Rough figures, taken from calculations and perturbed at random.

The table lists the approximate r²SCAN (VASP, relaxed, force limit: 0.01) E_seg (bulk → site) for the Se_Si defect at film site 9 of Si/a-Ti0.50Si0.50 interface sample 10 (coordination environment: 5 Ti, 1 Si) as -1.51 eV.
The approximate r2SCAN meta-GGA functional places the minimum energy found with respect to the nearest pair for charge 0 and defect–defect distance 4.64 Å for F_O-N_O in bixbyite In2O3 (Ia-3, no. 206) at 0.23 eV.
Modelling substitutional C on Ge or Si sites at the Si0.5Ge0.5/Si(111) interface (1.95×10¹⁴ cm⁻²) (remark: the alloy is an ordered stand-in) with approximate r2SCAN meta-GGA, one finds that the substitutional impurity energy in the first atomic plane of silicon, referenced to the principal interfacial site is 0.1 eV.
For In on Hf's site next to interstitial Cu in monoclinic HfO2 (P21/c), approximate HSE06 hybrid DFT gives the pairing energy (positive if bound) for neutral pair from neutral constituents as 4.5 eV.
Evaluating the transition level ε(0/-) measured from the VBM for the V_Ca defect in fluorite CaF2 (remark: the host may rearrange around v_Ca(0)) with approximate r2SCAN meta-GGA gives about 0.7 eV.
In approximate HSE06 + SOC, the valence band offset Ev(In0.1875Ga0.8125P0.1875Sb0.8125) − Ev(GaSb) associated with In0.1875Ga0.8125P0.1875Sb0.8125/GaSb, strained to GaSb (001) is about -0.23 eV.
The predicted pairing energy (positive if bound) for (Li_Zn–Li_Zn)^× from Li_Zn′ + Li_Zn′ + 2 h⁺ for Li on Zn's site next to Li on Zn's site in zinc-blende ZnSe (F-43m), using approximate HSE06 hybrid DFT, is 0.3 eV.
Applied to Ag_Zn-Cl_O in wurtzite ZnO, approximate r2SCAN meta-GGA gives the minimum energy found with respect to the nearest pair for charge 0 and defect–defect distance 3.23 Å as about 0.4 eV.
Note that the approximate PBE0 transition level ε(2+/+) measured from the VBM for Ga_In-F_i in bixbyite In2O3 (Ia-3, no. 206) (remark: Ga_In–F_i(+2) can rearrange into a lower defect; Ga_In–F_i(+1) can rearrange into a lower defect; Ga_In–F_i(+1) is lower with its parts further apart; Ga_In–F_i can rearrange into a lower defect) is about 0.75 eV.
According to approximate r2SCAN meta-GGA, the transition level ε(+/0) measured from the VBM for Re_W-H_i in 2H-WSe2 equals 0.71 eV.
This section concerns niobium in platinum at 400 K, whose E_seg at the most stable site in approximate r2SCAN meta-GGA is about -0.5 eV.
